Calculated results with some random noise added

Within approximate r2SCAN, the +1 state of S on Si moving with a neighbouring V_Si in SiC [P63mc] (4H, unpaired electrons: 1) is found to have a migration energy (within the (0 0 1) plane) of 5.09 eV.